| Crystal | Space group | Functional | Interband ε_2 at 1.25 eV |
|---|---|---|---|
| VCo2Zn | Fm-3m | ML-DFT-r2SCAN | 26.0 |
| Zr2As | Pnma | ML-DFT-r2SCAN | 26.7 |